A fitted model's guesses for real and hypothetical materials:

[ML-r²SCAN] NbIr₃ on top of BeTe (001): interface energy = 1.52 J/m²
[ML-r²SCAN] Yb₃Ge₅ on top of AlN (0001): interface energy = 1.91 J/m²
[ML-r²SCAN] Sc₃FeC₄ on top of InGaP₂ (001): interface energy = -0.51 J/m²
[ML-r²SCAN] Ru₂B₃ on top of 6H-SiC (0001): interface energy = 1.23 J/m²
[ML-r²SCAN] ZrMo₂ on top of Si (111): interface energy = -0.26 J/m²
[ML-r²SCAN] PtGa2 on β-Ga2O3(001): interface energy = 1.29 J/m²
[ML-r²SCAN] PdTe₂ on top of AlGaN₂ (0001̄): interface energy = 1.86 J/m²
[ML-r²SCAN] Ti₂Pd on top of BeTe (110): interface energy = 0.56 J/m²
[ML-r²SCAN] Mo₃Si on top of In₂AsP (110): interface energy = 1.45 J/m²
[ML-r²SCAN] Zr₅Si₃ on top of InP (001): interface energy = -0.30 J/m²
[ML-r²SCAN] Nb₃Pt on top of 4H-SiC (0001̄): interface energy = 1.60 J/m²
[ML-r²SCAN] PdGe on top of AlN (0001̄): interface energy = 2.03 J/m²
[ML-r²SCAN] Mo₃Si on top of β-Ga₂O₃ (001): interface energy = 1.61 J/m²
[ML-r²SCAN] ErS on top of AlGaN₂ (0001): interface energy = 0.40 J/m²
[ML-r²SCAN] Mg₂La on top of c-BN (110): interface energy = 2.66 J/m²
[ML-r²SCAN] HfGa₃ on top of GaSb (110): interface energy = 1.02 J/m²